Estimates for ideal, clean interfaces

Crystal; Method; Remark; W_sep [J m⁻²]
cubic SrMg(110)/skutterudite IrAs3(110); ML-estimated r2SCAN+rVV10; this method failed a lab check: work of separation; 2.54
rhombohedral B6P(10-11)/B3 AlSb(110); ML-estimated r2SCAN+rVV10; -; 1.9